| Compound | Space group | System | Functional | Remark | Result |
|---|---|---|---|---|---|
| Pb16PtZr12Ti3O48 | P1 | - | ML-r²SCAN | - | effective mass (holes) 3.0 m_0 |
| Ti/SiGe(001) interface | - | - | ML-r²SCAN | - | interfacial energy per unit area (γ_int) -1.3 J/m² |
| barium in aluminum at 700 K | - | - | ML-r²SCAN | - | GB segregation free energy -2.2 eV |
| Li3N (trilithium nitride) | R-3c | (01-12) slab | ML-r²SCAN | - | surface energy γ 0.7 J/m² |
| olivine lithium magnesium orthophosphate (101) | - | - | ML-r²SCAN | - | E_ads(F) from r2SCAN 0.9 eV |
| Ge3S2Se | P3m1 | - | ML-r2SCAN+rVV10 | - | estimated energy band gap 0.5 eV |
| Si(100) covered by SnS2(0001) | - | - | ML-r2SCAN+rVV10 with HSE06 band edges | - | hole barrier from the film into the substrate -0.9 eV |
| RhAs2 (rhodium diarsenide) | P21/c | Sn(As), in the growth limit that most favours this defect | ML-r2SCAN with HSE06 band edges | further charges may be stable | defect formation energy E^f for a mid-gap Fermi level 0.6 eV |
| RbTeF5 | Pnma | - | ML-r²SCAN | - | estimated energy band gap 5.7 eV |
| LaY2Ta3Sn3S15 | P21/c | - | ML-r2SCAN+rVV10 | - | estimated energy band gap 1.1 eV |
| NbCrN on 4H-SiC(000-1) | - | - | ML-r2SCAN with HSE06 band edges | this method failed a lab check | n-type Schottky barrier height 1.5 eV |
| amorphous Sn53Ni38Ge9 oxide | - | - | ML-r2SCAN+rVV10 | a learned potential made the glass | mass per unit volume 6.2 g cm⁻³ |
| La3GaOS5 | Pnma | - | ML-r2SCAN+rVV10 | without LO-TO splitting | highest-frequency Γ mode without LO–TO splitting 466 cm^-1 |
| ScGe(010) on SrNb6O16(010) | - | - | ML-r2SCAN+rVV10 with HSE06 band edges | this method failed a lab check | n-type Schottky barrier height 0.0 eV |
| ThSiSeS3 | C2 | V(Si), in the growth limit that most favours this defect | ML-r2SCAN with HSE06 band edges | further charges may be stable | defect formation energy E^f for a mid-gap Fermi level 1.8 eV |
| Cu(111)/1L PdS2 contact | - | - | ML-r2SCAN+rVV10 | - | unrelaxed interfacial cleavage energy 1.3 J/m² |